Estimated by a model fitted to DFT

YSi(010) on top of Li(100) was studied in ML-predicted r2SCAN+rVV10, where its work per unit area to separate the interface into two free surfaces equals 1.19 J/m². CdTe(110) on top of RbF(100) was studied in ML-predicted r2SCAN+rVV10, where its work per unit area to separate the interface into two free surfaces equals 0.24 J/m². TiAlN₂(001) [rock salt (100)] on top of Pt₂Ge(101̄1) was studied in ML-predicted r2SCAN+rVV10, where its work per unit area to separate the interface into two free surfaces equals 2.6 J/m². Fm-3m TaN(100) on Cmce P(010) was studied in ML-predicted r2SCAN+rVV10 (remark: this method failed a lab check: work of separation), where its work per unit area to separate the interface into two free surfaces equals 1.36 J/m². ZnSiAs₂(101) on top of MgMoN₂(101̄2) was studied in ML-predicted r2SCAN+rVV10, where its work per unit area to separate the interface into two free surfaces equals 0.87 J/m². Mg(0001) on Al-ended AlB2(0001) (aluminium diboride structure) was studied in ML-predicted r2SCAN+rVV10 (remark: this method has passed no lab check, and failed one on pairs that react), where its reversible work per unit area to separate the interface into two free surfaces equals 1.45 J/m². Cu₃Sn(100) on top of TaB₂(101̄2) was studied in ML-predicted r2SCAN+rVV10, where its work per unit area to separate the interface into two free surfaces equals 2.94 J/m². Within ML-predicted r2SCAN+rVV10, a film of Ni(001) on NiSi(011) (remark: this method has passed no lab check, and failed one on pairs that react) is found to have a reversible work per unit area to separate the interface into two free surfaces of 4.07 J/m². Within ML-predicted r2SCAN+rVV10, WC(101̄0) on top of Ba₂PdF₆(100) (remark: this method failed a lab check: work of separation) is found to have a work per unit area to separate the interface into two free surfaces of 1 J/m². Within ML-predicted r2SCAN+rVV10, Fm-3m PtSn2(111) on Pm-3m ThRh3(110) is found to have a work per unit area to separate the interface into two free surfaces of 3.25 J/m². LaSe(100) on top of Pd₂Si(101̄0) was studied in ML-predicted r2SCAN+rVV10, where its work per unit area to separate the interface into two free surfaces equals 1.99 J/m². Within ML-predicted r2SCAN+rVV10, P-3m1 CaMg2Bi2(0001) on Fddd RuAl2(001) is found to have a work per unit area to separate the interface into two free surfaces of 1.53 J/m².